Approximate values: calculated results with some random noise added.

We consider the PbBi₂Te₄/In2Se3-oct vdW heterojunction (remark: this method failed a lab check: barrier for holes), for which the approximate r2SCAN+rVV10 with HSE06 band edges hole barrier from In₂Se₃-oct into PbBi₂Te₄ is -1.32 eV.
The table lists the approximate r2SCAN meta-GGA shift in band alignment of AlAs with respect to GaAs for the chlorine interstitial at the interface between AlAs and the GaAs(001) substrate (at a coverage of 1.56 × 10¹⁴ atoms cm⁻²) as about 0.08 eV.
The approximate HSE06 hybrid DFT data give the impurity segregation energy (interface minus bulk Si₀.₇₅Ge₀.₂₅) for substitutional Al on Ge or Si sites at the Si₀.₇₅Ge₀.₂₅/Si(001) interface (at a coverage of 1.69 × 10¹⁴ atoms cm⁻²) (remark: the alloy is an ordered stand-in) as 0.0 eV.
This section concerns a complex of an O vacancy and Sr incorporated on the La sublattice (VO–SrLa) in rhombohedral LaAlO₃ (R-3c, No. 167), whose (+/0) donor level above the valence band in approximate HSE06 hybrid DFT is 3.87 eV.
In the case of Ag-vacancy-assisted migration of Ag-site Co in Ag, the diffusion activation energy Q from approximate r2SCAN meta-GGA is 1.60 eV.
[approximate r2SCAN meta-GGA] The metastable (3-/4-) transition level above the valence band for a Hf vacancy (VHf) in HfZrO₄ (Pc, No. 7, atomically ordered alloy) (remark: v_Hf can rearrange into a lower defect) is 0.60 eV.
Estimated electron barrier from PtTeSe into CdCl₂ for the cadmium chloride/PtTeSe vdW heterojunction (approximate r2SCAN+rVV10 with HSE06 band edges): 1.33 eV.
In this work, the segregation energy from bulk Ge for interstitial Li at the GaAs/Ge(001) interface (at a coverage of 1.55 × 10¹⁴ atoms cm⁻²) at the approximate r2SCAN meta-GGA level is about -0.1 eV.
In the approximate r2SCAN+rVV10 with HSE06 band edges description of the molybdenum sulfide selenide/tungsten sulfoselenide vdW heterojunction, the electron barrier from WSeS into MoSeS is -0.65 eV.
Here the (3+/0) transition level above the valence band for a complex of N incorporated on the O sublattice and F incorporated on the O sublattice (NO–FO) in monoclinic ZrO₂ is given by approximate r2SCAN meta-GGA as about 1.36 eV.
For reference, the approximate HSE06 (Ansatz, unrelaxed) segregation energy E_seg from the bulk for B for Si in plane 5 (site 1, with 4 Si as neighbours) at a contact of amorphous Ti0.50Si0.50 on Si, sample 23 is -0.39 eV.
Turning to the interface of Al₀.₀₆₂₅Ga₀.₉₃₇₅N with Al₀.₇₅Ga₀.₂₅N, strained to Al₀.₅₆₂₅Ga₀.₄₃₇₅N (0001) (remark: this method failed a lab check: barrier for holes), the approximate HSE06 + spin-orbit coupling hole barrier from Al₀.₀₆₂₅Ga₀.₉₃₇₅N into Al₀.₇₅Ga₀.₂₅N amounts to about 0.59 eV.
With the approximate HSE06 + spin-orbit coupling functional, the segregation energy E_seg from the bulk for Si-site B at the junction of amorphous Ti₀.₆₂(Si,Ge)0.38 with Si₀.₅Ge₀.₅ (sample no. 1, layer 3, site no. 2, local environment: 2 Ge, 2 Si) works out to about -0.47 eV.
Approximate r2SCAN meta-GGA predicts the shift in band alignment of In₀.₂₅Ga₀.₇₅As with respect to GaAs for Sc in place of Ga or In at the interface of In0.25Ga0.75As on GaAs(001) (1.56×10¹⁴ per cm²) to be about 0.0 eV.
Within the approximate r2SCAN+rVV10 with HSE06 band edges approximation, the hole barrier from Cs₂P₃ into InSe for Fmmm Cs2P3(111) on P63/mmc InSe(0001) takes the value 1.5 eV.
